Surrogate-model predictions

{"compound": "rutile SnO2", "system": "1NN complex of one Ti atom in place of a host Sn atom with a single O vacancy", "method": "ML-HSE06", "energy gain upon Ti_Sn(0) + v_O(0) → Ti_Sn–v_O(0) [eV]": 0.01}
{"compound": "hexagonal BN", "system": "nearest-neighbour pair of Sn on the B sublattice and the H_i defect", "method": "estimated HSE06", "binding energy (positive if they attract) (Sn_B(-1) + H_i(-1) → Sn_B–H_i(-2)) [eV]": -0.23}
{"compound": "wurtzite BeO", "system": "Ca_Be-Mg_Be complex", "method": "estimated HSE06", "neutral-state association energy [eV]": 0.03}
{"compound": "cubic diamond (C)", "system": "C atom at an interstitial site paired with a Li interstitial", "method": "ML-HSE06", "energy lowering upon pairing, C_i(-1) + Li_i(+1) → C_i–Li_i(0) [eV]": 4.21}